Machine-learning estimates, not calculations

[surrogate r²SCAN+rVV10] NiTe2 (0001) (P-3m1) on top of LaPb3 (110) (Pm-3m): interfacial work of separation = 1.1 J/m²